Estimates, from a fitted model

ML-estimated band gap [electronvolts]
CH$_5$N$_2$SnO$_3$ 4.16
Ba$_{0.72}$Sr$_{0.28}$LaAgSe$_3$ 2.19
KInF$_3$ 4.31
RbTmGeS4 3.09
Cu$_{0.95}$Pt$_{0.05}$Br 2.70
Na$_2$CdSnS$_{3.97}$O$_{0.03}$ 2.54
RbTlCl$_4$ [I4$_1$/a] 3.46
K$_3$Y$_2$I$_9$ [P6$_3$/mmc] 3.60
Cr$_5$NaO$_8$ 2.59
CsPb$_{0.75}$Mn$_{0.25}$Te$_3$ 0.58
RbNaLaNbO$_5$ 4.49
NaBa$_{0.1}$Yb$_{0.9}$S$_2$ 2.64
Rb$_2$Ge$_2$O$_3$ 2.61
AgBa2SnS4Cl 2.46
RbBiTe$_2$ 0.58
BaBiCl$_{0.8}$Br$_{0.2}$O$_2$ 3.51
CuGa$_{0.67}$In$_{0.33}$S$_2$ 2.01
BaEr$_2$Si$_{0.1}$Ge$_{2.9}$O$_{10}$ [P2$_1$/m] 5.03
Ca$_2$S$_3$Bi$_2$O$_2$ 1.66
Cd2TeSe 1.44
Ga0.75In0.25P 2.21
InAs$_{0.37}$P$_{0.63}$ 1.00
LiVSrO$_4$ 3.55
CsTe$_2$InO$_6$ 3.90
Rb$_2$Cu$_{0.99}$Ba$_{0.01}$O$_2$ 1.61
Cs3Sb1.19Bi0.81Br9 2.39
Lu$_{0.1}$Nd$_{0.9}$VO$_4$ 3.59
SiAsS 1.85
La0.98Fe0.97Cu0.03O3 2.10
Ga$_2$Ru$_{0.94}$Rh$_{0.06}$ 0.42
As$_{0.8}$P$_{0.2}$ [Cmce] 0.15
BaTa$_2$V$_2$S$_{11}$ 0.66